Compound, Space group, System, Theory, Remark, Result
NbAu2/InAs(100) Schottky contact, -, -, ML-DFT-r2SCAN, -, energy per unit interface area 0.96 J m⁻²
CdTe (cadmium telluride), "F-43m, #216", "indium on the cadmium site (InCd), at the allowed chemical potentials that minimize its formation energy", ML-r²SCAN+rVV10 with HSE06 band edges, further charges may be stable, formation energy with the Fermi level at midgap -0.05 eV
W (tungsten), "Pm-3n, #223", dilute Ag solute, ML-DFT-r2SCAN, -, enthalpy of solution from the pure element 2.36 eV
Ra8NiMn2N8, "Pnn2, #34", -, ML-DFT-HSE06, -, estimated band gap 0.27 eV
Ti3SiB4, "P63/mmc, #194", (10-12)-oriented surface, ML-DFT-r2SCAN, -, surface energy 2.87 J m⁻²
Pd3(SbO4)2, "P21/c, #14", "(10-2)-oriented surface, from the bulk band edges", ML-DFT-HSE06, -, valence band maximum below the vacuum level 6.78 eV
KC3ON4H, C2/c, -, ML-PBE0, -, E_form -0.24 eV per atom
ZrSi3, "C2/c, #15", -, ML-DFT-r2SCAN, -, estimated band gap 0.00 eV
film of cubic TiN(100) on tetragonal Ba2OTe(001), -, -, ML-r²SCAN+rVV10 with HSE06 band edges, this method failed a lab check, n-SBH 0.27 eV
Ti3Co7Cu4, "Cmmm, #65", -, ML-DFT-r2SCAN, -, estimated band gap 0.00 eV
ordered In0.8Al0.2P, "I-4, #82", -, ML-DFT-r2SCAN, -, average electron effective mass 0.122 m_0
K3Cd2I6Cl5, P3, -, ML-r²SCAN+rVV10, -, estimated band gap 1.53 eV
VS2/single-layer SnS2, -, -, ML-r²SCAN+rVV10, -, unrelaxed work of adhesion 0.24 J m⁻²
Cu2BeSnSe4, I-4, Al on Be's site, ML-DFT-HSE06, further charges may be stable, (+1/0) level relative to the valence band maximum 1.19 eV
K3NdCr3O12, "P41212, #92", -, ML-DFT-r2SCAN, -, E_form -2.32 eV per atom
Ag16BiAl15Se8S24, "P1, #1", (011)-oriented surface, ML-DFT-r2SCAN, -, surface energy 0.45 J m⁻²
LaNi3, "P4/mmm, #123", -, ML-DFT-r2SCAN, -, estimated band gap 0.00 eV
CaCu4Au, "P-6m2, #187", (11-22)-oriented surface, ML-DFT-r2SCAN, -, *NH3 adsorption energy ΔE from r2SCAN -0.92 eV
RaZrFePo2, "Cm, #8", (010)-oriented surface, ML-r²SCAN+rVV10, -, valence band maximum below the vacuum level 3.52 eV
Au(111) on C-ended Ti3AlC(001) (antiperovskite structure), -, -, ML-r²SCAN+rVV10, this method failed a lab check, work of separation (WoS) 2.86 J m⁻²
RbGa4O5(OH)3, "Cm, #8", -, ML-DFT-r2SCAN, -, high-frequency dielectric constant 3.05
FeCo15BiPb2O34, "P63/mmc, #194", -, ML-r²SCAN+U, -, average electron effective mass 5.6 m_0
ScGaO3, "R-3, #148", -, ML-DFT-PBEsol, -, modulus of rigidity (G) 82 GPa
R-3m Ca2PI(0001) on Pnma BaI2(001), -, -, ML-r²SCAN+rVV10, this method failed a lab check, work of interfacial separation 0.23 J m⁻²
SrNi4SnP2, "P4/mmm, #123", -, ML-DFT-r2SCAN, -, estimated band gap 0.00 eV
MgNpGe2, Fd-3m, -, ML-DFT-r2SCAN, -, modulus of rigidity (G) 42.3 GPa
AgBiS2 (silver bismuth sulfide), "P3121, #152", calculated at 300 K, ML-DFT-r2SCAN, -, lattice contribution to thermal conductivity in the isotopically pure limit 0.62 W m-1 K-1
tetragonal LaCuOS(001) grown on orthorhombic Ca3VN3(100), -, -, ML-r²SCAN+rVV10 with HSE06 band edges, -, VBO (LaCuOS relative to Ca3VN3) -0.83 eV
"P3221 SiO2(01-11) on R-3m Sr2NI(10-14), fit 2", -, -, ML-r²SCAN+rVV10, this method failed a lab check, work of interfacial separation 1.47 J m⁻²
Ti4FePt5, P4/mmm, (100) surface, ML-DFT-r2SCAN, -, work function 4.30 eV
PuO2(SO4) (plutonyl sulfate), "P21/c, #14", -, ML-r²SCAN+U, -, E_form -2.11 eV per atom
Li2SnSiO5, "P4/nmm, #129", -, ML-r²SCAN+rVV10, -, E_form -2.43 eV per atom